Estimates, from a fitted model

Columns: ML-estimated E_g [eV]; ML-estimated thermal conductivity λ [W/(cm K)]; ML-estimated formation enthalpy [eV per atom]; ML-estimated bulk modulus B [GPa]; ML-estimated Young's modulus E [gigapascals]
lithium magnesium scandium selenide LiMgSc3Se6: 1.93 0.0193 -1.77 57 71
Na0.2K0.8Ag2PS4 (I-42m, tetragonal): 2.93 0.0050 -0.59 43.8 39
sodium calcium tin oxide Na2CaSnO4: 4.48 0.056 -2.32 95 150
As3.04Br2.96Hg4In: 1.69 0.0051 -0.38 27.0 32
silver mercury chromium sulfide AgHg2CrS4: 1.38 0.0052 -0.42 51 43
zinc gallium tin oxide Zn4.39GaSn0.61O7: 3.05 0.089 -1.90 152 140
cesium scandium selenide CsScSe2: 2.38 0.0139 -1.84 41.7 62
Ca2HoNbSe6: 1.03 0.0086 -1.68 54 70